Zr2SrBaSeS5 [P21/m, monoclinic], Ba_i defect, in the growth limit that most favours this defect by ML-r2SCAN with HSE06 band edges (remark: further charges may be stable) → formation energy with the Fermi level at midgap 2.22 eV
Na3PO3Se [R3c] by ML-r2SCAN meta-GGA → ε(0) 6.49